Estimates, from a fitted model

# ML-estimated band gap E_g [eV]; ML-estimated high-frequency permittivity; ML-estimated atomic volume Ω [Å³]
La2MnS4 [I-43d] is 2.17 6.9 23.1
Ta$_2$S$_5$ is 0.81 13.7 20.2
Ti$_3$Er$_2$K$_2$O$_{10}$ is 3.37 4.44 12.53
Mg0.98Fe0.02SiO3 is 5.03 2.62 9.93
La4Sn3Se11 is 0.73 11.2 25.8
Ba$_{0.69}$Ca$_{0.31}$ZrO$_3$ is 4.99 4.32 14.25
Mg0.18Mn0.82GeN2 is 2.80 5.4 12.09
Ca$_{0.5}$Eu$_{0.001}$Mg$_{1.499}$Si$_2$O$_6$ is 7.89 2.65 10.88
Eu$_3$Si$_2$Ag$_2$Se$_8$ is 2.17 6.6 25.6
Ba$_{7.907}$Fe$_{0.1}$Si$_{2.043}$Bi$_{7.949}$Se$_{24}$ is 0.88 10.0 30.4
AlKS$_2$ is 4.48 3.63 25.1
Cs1 Li1 Se4 Sm2 [No. 63] is 2.52 5.4 28.9
CuSr$_2$Te$_2$O$_8$ is 2.60 3.74 13.81
InRbO$_2$ is 3.63 3.66 15.44
BaCuO3Sc is 3.30 4.46 15.25
Sr$_2$SiSe$_2$S$_2$ is 3.23 4.92 26.0
In$_{0.45}$Ga$_{1.55}$O$_3$ is 4.21 3.62 11.21
BaKGaTe3 is 1.79 5.7 37.3
Zn$_{0.82}$Fe$_{0.18}$O is 3.28 3.84 12.05
orthorhombic Cs$_{0.8}$Cd$_{0.2}$Ge$_{1.8}$Ga$_{0.2}$N$_3$ [Cmc2$_1$] is 3.02 4.64 15.00
Cs0.25Rb0.75Br is 6.81 2.43 41.3
Ba$_{0.8}$Sr$_{0.2}$Ag$_2$SnSe$_4$ is 1.36 7.2 27.5
Al$_3$H$_{12}$Pr is 3.90 4.25 10.79
CeBrO is 3.09 3.92 21.3
ZrBaSSe$_2$ is 1.40 8.3 26.9
BSe3Y is 2.09 6.4 22.8
orthorhombic HgEr$_2$O$_4$ [Pnma] is 3.43 4.24 14.49
Ba$_2$Li$_2$SiAg$_2$S$_6$ is 3.06 4.86 22.7
Ti0.05Zr0.95Se2Cl12 is 3.05 3.83 28.3
MnCo$_{0.79}$Fe$_{1.21}$O$_4$ is 1.42 5.8 10.55
InYMg$_2$S$_5$ is 2.90 5.4 21.7
Cu$_2$GeSe$_{1.6}$S$_{1.4}$ is 1.29 10.4 20.1